Surrogate-model predictions

{"compound": "K(110)/BiAlO3(11-20) stack", "method": "surrogate r²SCAN+rVV10", "remark": "this method failed a lab check: work of separation", "work of interfacial separation [J m-2]": 0.99}
{"compound": "Fm-3m Tl2PtCl6(110) on Cmc21 Sr2Nb2O7(010)", "method": "surrogate r²SCAN+rVV10", "work of interfacial separation [J m-2]": 0.23}
{"compound": "P-4m2 InGaP2(100) [zincblende (110)] on P63/mmc WSe2(0001)", "method": "surrogate r²SCAN+rVV10", "work of interfacial separation [J m-2]": 0.3}
{"compound": "TiSe2(0001)/TbHg(111) stack", "method": "surrogate r²SCAN+rVV10", "work of interfacial separation [J m-2]": 1.92}
{"compound": "SrMg(111)/hexagonal La(0001) stack", "method": "surrogate r²SCAN+rVV10", "work of interfacial separation [J m-2]": 1.45}
{"compound": "ZrRu(100)/MgAl2Se4(0001) stack", "method": "surrogate r²SCAN+rVV10", "remark": "this method failed a lab check: work of separation", "work of interfacial separation [J m-2]": 1.48}
{"compound": "Pd(111)/PdTe(0001) stack", "method": "surrogate r²SCAN+rVV10", "work of interfacial separation [J m-2]": 2.47}
{"compound": "RbCl(100)/CaF2(111) stack", "method": "surrogate r²SCAN+rVV10", "work of interfacial separation [J m-2]": 0.25}
{"compound": "HoAs(100)/BaH2(100) stack", "method": "surrogate r²SCAN+rVV10", "remark": "this method failed a lab check: work of separation", "work of interfacial separation [J m-2]": 1.08}
{"compound": "Pt(001) on GeO2(0001) (quartz structure)", "method": "surrogate r²SCAN+rVV10", "remark": "this method failed a lab check: a work of adhesion's change between two substrates", "work of separation (WoS) [J m-2]": 0.44}
{"compound": "HfSi(210)/LaZn(100) stack", "method": "surrogate r²SCAN+rVV10", "work of interfacial separation [J m-2]": 2.45}
{"compound": "YGe(010)/Ru5Si3(110) stack", "method": "surrogate r²SCAN+rVV10", "work of interfacial separation [J m-2]": 3.47}
{"compound": "Pb(111)/β-silicon nitride-type Si3N4(0001) interface", "method": "surrogate r²SCAN+rVV10", "remark": "this method failed its lab check", "work of separation (WoS) [J m-2]": 0.7}
{"compound": "TiN(001) on LaOCl(001) (matlockite structure)", "method": "surrogate r²SCAN+rVV10", "remark": "this method failed a lab check: a work of adhesion's change between two substrates", "work of separation (WoS) [J m-2]": 0.49}
{"compound": "ZnSnF6(01-12)/FeAs2(010) stack", "method": "surrogate r²SCAN+rVV10", "work of interfacial separation [J m-2]": 0.63}
{"compound": "P63/mmc SrIn2P2(0001) on P-3m1 TiS2(0001)", "method": "surrogate r²SCAN+rVV10", "work of interfacial separation [J m-2]": 1.22}